Machine-learning estimates, not calculations

wurtzite gallium mononitride (P6₃mc), Mg-H pair (Mg_Ga–Hᵢ) / ML-estimated HSE06 hybrid DFT / binding energy (positive if they attract) (between neutral defects) 4.18 eV
2H-moly disulfide, C-O pair (C_Mo–O_S) / ML-estimated HSE06 hybrid DFT / binding energy (positive if they attract) (between neutral defects) 0.3 eV
zinc-blende gallium monophosphide, Sr-Y pair (Sr_Ga–Y_Ga) / ML-estimated HSE06 hybrid DFT / binding energy (positive if they attract) (between neutral defects) 0.03 eV
rutile tin(IV) oxide, In-Mn pair (In_Sn–Mnᵢ) / ML-estimated HSE06 hybrid DFT / binding energy (positive if they attract) (In_Sn(-1) + Mn_i(+2) → In_Sn–Mn_i(+1)) 1.24 eV
MgO (Fm-3m), Hf on Mg's site next to interstitial Ni / surrogate HSE06 hybrid DFT / binding energy (positive if they attract) (Hf_Mg(0) + Ni_i(0) + e⁻ → Hf_Mg–Ni_i(-1)) 0.81 eV
monoclinic zirconium(IV) oxide (P2₁/c), Ga-Ge pair (Ga_O–Ge_Zr) / ML-estimated HSE06 hybrid DFT / binding energy (positive if they attract) (Ga_O(-1) + Ge_Zr(-2) → Ga_O–Ge_Zr(-3)) 0.87 eV
alpha-germanium, Zn-H pair (Zn_Ge–Hᵢ) / ML-HSE06 hybrid DFT / binding energy (positive if they attract) (Zn_Ge(-2) + H_i(+1) → Zn_Ge–H_i(-1)) 1.1 eV
diamond cubic elemental silicon, defect pair of an interstitial Na atom and an interstitial vanadium atom / ML-HSE06 hybrid DFT / binding energy (positive if they attract) (Fermi level at the valence band's top) -0.5 eV
alpha-quartz silicon(IV) oxide (P3₂21), C-Cd pair (C_Si–Cd_Si) / estimated HSE06 hybrid DFT / binding energy (positive if they attract) (C_Si(0) + Cd_Si(-1) → C_Si–Cd_Si(-1)) 1.24 eV
theta-aluminum(III) oxide (C2/m), Zn-vacancy pair (Zn_Al–Vac_Al) / ML-HSE06 hybrid DFT / binding energy (positive if they attract) (Zn_Al(-1) + v_Al(-1) → Zn_Al–v_Al(-2)) -0.33 eV
bixbyite diindium trioxide (Ia-3), defect pair of a substitutional Na impurity at the In site and an interstitial vanadium atom / ML-estimated HSE06 hybrid DFT / binding energy (positive if they attract) (Na_In(-1) + vanadium_i(+3) → Na_In–vanadium_i(+2)) 2.61 eV
β-Ga2O3 (C2/m), Fe on Ga's site next to Si on O's site / ML-estimated HSE06 hybrid DFT / binding energy (positive if they attract) (between neutral defects) 0.34 eV
argutite (germanium(IV) oxide), Al-Mg pair (Al_Ge–Mg_Ge) / ML-estimated HSE06 hybrid DFT / binding energy (positive if they attract) (between neutral defects) 0.83 eV
HfZrO4 (Pc), Cu on Hf's site next to interstitial H, an ordered alloy / surrogate HSE06 hybrid DFT / binding energy (positive if they attract) (Cu_Hf(-3) + H_i(-1) → Cu_Hf–H_i(-4)) 0.1 eV
InGaZnO4 (P2/m), B on Ga's site next to Cd on In's site, an ordered alloy / ML-estimated HSE06 hybrid DFT / binding energy (positive if they attract) (B_Ga(+1) + Cd_In(0) → B_Ga–Cd_In(+1)) 0.34 eV
wurtzite zinc monoxide (P6₃mc), As-Na pair (As_Zn–Na_Zn) / ML-predicted HSE06 hybrid DFT / binding energy (positive if they attract) (As_Zn(+3) + Na_Zn(-1) → As_Zn–Na_Zn(+2)) 1.51 eV
cubic cadmium(II) telluride, Cu-Re pair (Cu_Cd–Re_Cd) / estimated HSE06 hybrid DFT / binding energy (positive if they attract) (Cu_Cd(-1) + Re_Cd(+1) → Cu_Cd–Re_Cd(0)) 0.3 eV
baddeleyite-type hafnium(IV) oxide, Cr-Cu pair (Crᵢ–Cuᵢ) / estimated HSE06 hybrid DFT / binding energy (positive if they attract) (Cr_i(+3) + Cu_i(+2) → Cr_i–Cu_i(+5)) -0.94 eV
cubic red copper oxide (Cu₂O) (Pn-3m), C-Si pair (C_Cu–Si_Cu) / ML-estimated HSE06 hybrid DFT / binding energy (positive if they attract) (C_Cu(0) + Si_Cu(0) → C_Cu–Si_Cu(0)) 1.2 eV
beta-trisilicon tetranitride, O-Y pair (O_N–Y_Si) / estimated HSE06 hybrid DFT / binding energy (positive if they attract) (Fermi level at mid-gap) 1.9 eV
C (Fd-3m), Ag on C's site next to interstitial H / ML-estimated HSE06 hybrid DFT / binding energy (positive if they attract) (Ag_C(0) + H_i(+1) → Ag_C–H_i(+1)) 2.85 eV
2H-tungsten(IV) selenide, Hf-Mo pair (Hf_W–Mo_W) / ML-estimated HSE06 hybrid DFT / binding energy (positive if they attract) (Hf_W(-2) + Mo_W(0) → Hf_W–Mo_W(-2)) -0.14 eV
hexagonal lanthanum sesquioxide, Ga-Si pair (Ga_La–Si_La) / estimated HSE06 hybrid DFT / binding energy (positive if they attract) (Ga_La(-2) + Si_La(+1) → Ga_La–Si_La(-1)) 0.65 eV
hexagonal boron nitride, Al-Se pair (Al_B–Se_N) / ML-estimated HSE06 hybrid DFT / binding energy (positive if they attract) (Fermi level at the valence band's top) 0.13 eV